Values estimated by a neural network for known or invented materials (not calculations).

## AgAsGe4 (P2/c)
ML-r2SCAN+rVV10 results
elastic constant (C13): 43 GPa

## Y$_{2}$ZrAl$_{3}$ (P4/mmm, No. 123)
ML-DFT (r2SCAN) results
elastic constant (C13): 65 GPa

## Ba$_{2}$GeAsPd$_{2}$ (P4/nmm, No. 129)
ML-r2SCAN+rVV10 results
elastic constant (C13): 32 GPa

## Zn$_{8}$AgPd$_{36}$Rh$_{3}$ (P3m1, No. 156)
ML-DFT (r2SCAN) results
elastic constant (C13): 130 GPa

## La$_{2}$Sc$_{3}$GaBi$_{4}$Sb$_{5}$ (P2$_{1}$/m, No. 11)
ML-r2SCAN+rVV10 results
elastic constant (C13): 41 GPa

## Tm$_{2}$NiZn$_{3}$Bi$_{4}$ (P$\bar{4}$m2, No. 115)
ML-DFT (r2SCAN) results
elastic constant (C13): 52 GPa

## Y$_{6}$AsP$_{2}$Se$_{3}$ (C2/m, No. 12)
ML-r2SCAN+rVV10 results
elastic constant (C13): 55 GPa

## Ca$_{3}$MgIn$_{6}$SnIr$_{3}$Rh (P4/nmm, No. 129)
ML-DFT (r2SCAN) results
elastic constant (C13): 71 GPa

## Li3La4Mg3Ga4Ni2Ag4 (P42/mmc)
ML-DFT (r2SCAN) results
elastic constant (C13): 44 GPa

## Sc$_{4}$GeSb$_{2}$Te (I$\bar{4}$2m, No. 121)
ML-r2SCAN+rVV10 results
elastic constant (C13): 44 GPa

## Li3BN2 (P21/c)
ML-DFT (r2SCAN) results
elastic constant (C13): 37 GPa

## KV(SeO$_{4}$)$_{2}$ (C2/m, No. 12)
ML-r2SCAN+U results
elastic constant (C13): 16 GPa